Predictions of a model fitted to DFT for materials that may not exist

formula  symmetry  method  result
CaMg4Ga2  P4_2/mnm, #136  ML-r2SCAN meta-GGA  ε″ (interband, 1.25 eV) 39.5
Ga4AuSe  P4/mcc, #124  ML-r2SCAN meta-GGA  ε_2 at 633 nm 30.4